Machine-learning estimates, not calculations

{"formula": "K(100)/In(001) interface", "xc": "ML-predicted r2SCAN+rVV10", "work of separation [J/m²]": 0.8}